Learned estimates of DFT results for materials that may not exist.

At the ML-r2SCAN level, monoclinic Cd<sub>3</sub>V<sub>4</sub>SrO<sub>14</sub>(110) surface (C2/m, monoclinic) (from the bulk band edges) shows a VBM depth below vacuum of 7.35 eV.

At the ML-r2SCAN level, orthorhombic Ti<sub>2</sub>NiO<sub>5</sub>(023) surface (Cmcm, orthorhombic) (from the bulk band edges) shows a VBM depth below vacuum of 6.50 eV.

According to ML-HSE06, orthorhombic Sn<sub>2</sub>Ca<sub>5</sub>P<sub>6</sub>(100) surface (Pbam, orthorhombic) (from the bulk band edges) has a VBM depth below vacuum of 3.33 eV.

At the ML-HSE06 level, tetragonal BeZnS<sub>2</sub>(112) surface (P-4m2, tetragonal) (from the bulk band edges) shows a VBM depth below vacuum of 6.75 eV.

According to ML-HSE06, orthorhombic ScCuSrSeS<sub>2</sub>(010) surface (Cmcm, orthorhombic) (from the bulk band edges) has a VBM depth below vacuum of 2.85 eV.

At the ML-HSE06 level, tetragonal ThSrO<sub>3</sub>(101) surface (P4/mbm, tetragonal) (from the bulk band edges) shows a VBM depth below vacuum of 5.43 eV.

At the ML-HSE06 level, monoclinic CdMg<sub>3</sub>GeAs<sub>4</sub>(011) surface (P2<sub>1</sub>, monoclinic) (from the bulk band edges) shows a VBM depth below vacuum of 4.79 eV.

According to ML-r2SCAN, the (100) surface of LiMgAlF6 (P42nm) (from the bulk band edges) has a VBM depth below vacuum of 10.61 eV.

According to ML-r2SCAN+rVV10, triclinic In<sub>2</sub>(Ti<sub>2</sub>O<sub>4</sub>)(SeO<sub>3</sub>)<sub>2</sub>·4H<sub>2</sub>O(001) surface (P-1, triclinic) (from the bulk band edges) has a VBM depth below vacuum of 6.03 eV.

According to ML-r2SCAN+U, the (11-2) surface of Ca2FeTa2O8 (C2/c) (from the bulk band edges) has a VBM depth below vacuum of 5.24 eV.

According to ML-HSE06, monoclinic Sn<sub>7</sub>Ca<sub>8</sub>Sr<sub>8</sub>Ge(001) surface (P2<sub>1</sub>, monoclinic) (from the bulk band edges) has a VBM depth below vacuum of 2.77 eV.

According to ML-r2SCAN, the (0001) surface of Cs2PbTiO4 (R-3m) (from the bulk band edges) has a VBM depth below vacuum of 3.68 eV.

According to ML-r2SCAN+U, the (001) surface of RbNaO (P4/nmm) (from the bulk band edges) has a VBM depth below vacuum of 1.79 eV.

At the ML-HSE06 level, the (010) surface of Mg2CdTeS2 (Cm) (from the bulk band edges) shows a VBM depth below vacuum of 6.18 eV.

According to ML-r2SCAN, rhombohedral Sn<sub>3</sub>B<sub>4</sub>O<sub>12</sub>(0001) surface (R-3, rhombohedral) (from the bulk band edges) has a VBM depth below vacuum of 8.22 eV.

According to ML-r2SCAN, the (110) surface of GaSbO4 (I41md) (from the bulk band edges) has a VBM depth below vacuum of 8.33 eV.

According to ML-r2SCAN+U, tetragonal Bi<sub>2</sub>MnO<sub>4</sub>(110) surface (P4<sub>2</sub>/mbc, tetragonal) (from the bulk band edges) has a VBM depth below vacuum of 4.80 eV.

At the ML-r2SCAN+rVV10 level, triclinic GeNb<sub>2</sub>O<sub>7</sub>(011) surface (P1, triclinic) (from the bulk band edges) shows a VBM depth below vacuum of 8.46 eV.

According to ML-r2SCAN, rhombohedral FeLiO<sub>2</sub>(10-11) surface (R-3m, rhombohedral) (from the bulk band edges) has a VBM depth below vacuum of 5.04 eV.

According to ML-HSE06, monoclinic SrAgBO<sub>3</sub>(010) surface (P2<sub>1</sub>/c, monoclinic) (from the bulk band edges) has a VBM depth below vacuum of 5.80 eV.

According to ML-HSE06, monoclinic BeMg<sub>5</sub>S<sub>6</sub>(10-1) surface (C2/m, monoclinic) (from the bulk band edges) has a VBM depth below vacuum of 5.85 eV.

According to ML-r2SCAN, double perovskite TaInBa<sub>2</sub>O<sub>6</sub>(110) surface (from the bulk band edges) has a VBM depth below vacuum of 6.35 eV.

According to ML-r2SCAN, monoclinic SrSO<sub>4</sub>(010) surface (Pc, monoclinic) (from the bulk band edges) has a VBM depth below vacuum of 7.62 eV.

According to ML-HSE06, orthorhombic AgCaF<sub>3</sub>(001) surface (Pnma, orthorhombic) (from the bulk band edges) has a VBM depth below vacuum of 7.25 eV.

At the ML-r2SCAN level, rhombohedral RuCo<sub>2</sub>BaO<sub>5</sub>(01-12) surface (R-3m, rhombohedral) (from the bulk band edges) shows a VBM depth below vacuum of 3.63 eV.

According to ML-HSE06, monoclinic AgC<sub>6</sub>O<sub>2</sub>N<sub>2</sub>H<sub>5</sub>S(010) surface (P2<sub>1</sub>/c, monoclinic) (from the bulk band edges) has a VBM depth below vacuum of 6.02 eV.

At the ML-HSE06 level, monoclinic Bi<sub>2</sub>AgYS<sub>5</sub>(010) surface (Pc, monoclinic) (from the bulk band edges) shows a VBM depth below vacuum of 5.86 eV.

According to ML-r2SCAN, orthorhombic HgAu<sub>2</sub>SiS<sub>4</sub>(110) surface (Pmn2<sub>1</sub>, orthorhombic) (from the bulk band edges) has a VBM depth below vacuum of 5.50 eV.

At the ML-HSE06 level, triclinic Si<sub>20</sub>H<sub>32</sub>CdN<sub>4</sub>O<sub>6</sub>S<sub>2</sub>(10-1) surface (P-1, triclinic) (from the bulk band edges) shows a VBM depth below vacuum of 5.77 eV.

At the ML-HSE06 level, monoclinic MoCs<sub>2</sub>O<sub>3</sub>S(010) surface (C2/m, monoclinic) (from the bulk band edges) shows a VBM depth below vacuum of 5.93 eV.

At the ML-r2SCAN level, monoclinic TaCaNF<sub>4</sub>(110) surface (C2/c, monoclinic) (from the bulk band edges) shows a VBM depth below vacuum of 6.85 eV.

At the ML-r2SCAN+U level, tetragonal Co<sub>6</sub>Fe<sub>4</sub>Sr<sub>5</sub>F<sub>30</sub>(100) surface (P4/mcc, tetragonal) (from the bulk band edges) shows a VBM depth below vacuum of 5.08 eV.